Neural-network predictions

YScO2(O2) (space group Cm), F on O's site / ML-r2SCAN with HSE06 band edges (remark: further charges may be stable) / donor level (+/0) below E_c: 3.7 eV
KAlTeSe (space group C2/c), Te on K's site / ML-HSE06 (remark: further charges may be stable) / donor level (+/0) below E_c: 2.2 eV
WN2 (tungsten nitride) (space group #227), H interstitial / ML-HSE06 (remark: further charges may be stable) / donor level (+/0) below E_c: 0.0 eV
Ag2P3 (silver phosphide) (space group #12), N substitutional on P / ML-HSE06 (remark: further charges may be stable) / donor level (+/0) below E_c: 1.0 eV
L-Mg2NF, S substitutional on N / ML-HSE06 (remark: further charges may be stable) / donor level (+/0) below E_c: 0.0 eV
Mg4ZnO5 (magnesium zinc oxide) (space group #12), Al substitutional on Zn / ML-r2SCAN with HSE06 band edges (remark: further charges may be stable) / donor level (+/0) below E_c: 0.0 eV
HfW2O8 (hafnium tungsten oxide) (space group #198), Nb substitutional on Hf / ML-r2SCAN with HSE06 band edges (remark: further charges may be stable) / donor level (+/0) below E_c: 1.7 eV
Al4(P2S6)3 (space group C2), Cl on S's site / ML-HSE06 (remark: further charges may be stable) / donor level (+/0) below E_c: 1.4 eV
Sr2Zn2O2SeTe (space group #156), Tb substitutional on Sr / ML-r2SCAN with HSE06 band edges (remark: further charges may be stable; 4f levels left out) / donor level (+/0) below E_c: 0.0 eV
ZnGeAsP (space group #9), Al substitutional on Zn / ML-HSE06 (remark: further charges may be stable) / donor level (+/0) below E_c: 0.0 eV
Sr4Sb2O9 (space group #176), antisite Sb on the Sr sublattice / ML-r2SCAN with HSE06 band edges (remark: further charges may be stable) / donor level (+/0) below E_c: 1.2 eV
AgSbS3 (space group #148), S vacancy / ML-r2SCAN+rVV10 with HSE06 band edges (remark: further charges may be stable) / donor level (+/0) below E_c: 0.3 eV
SrCa2O3 (strontium calcium oxide) (space group #164), N substitutional on O / ML-HSE06 (remark: further charges may be stable) / donor level (+/0) below E_c: 3.9 eV
AcCl3 (actinium chloride) (space group #176), Se substitutional on Cl / ML-r2SCAN+rVV10 with HSE06 band edges (remark: further charges may be stable) / donor level (+/0) below E_c: 4.4 eV
Cd2Nb2O7 (cadmium niobium oxide) (space group #46), Cd vacancy / ML-HSE06 (remark: further charges may be stable) / donor level (+/0) below E_c: 2.5 eV
Ca3AlP3 (calcium aluminum phosphide) (space group #62), Tb substitutional on Ca / ML-r2SCAN with HSE06 band edges (remark: further charges may be stable; 4f levels left out) / donor level (+/0) below E_c: 0.0 eV